Estimates, from a fitted model

compound | ML-estimated conductivity effective mass of electrons [m₀]
C₃Fe₅IO₁₂ (P6₃/m): 8.4
Sr₃InGaS₆: 0.383
Sr₂In₇AgO₁₃: 0.266
Pb₀.₇₉Sn₀.₂₁Se: 0.0479
Lu₆Cd₆Se₁₁S₄: 0.256
TiMn₀.₂₅CoSb₀.₇₅: 2.38
AlH₄Rb: 0.79
Zn0.3625Mn1.0875In1.1Sn0.45O4: 0.285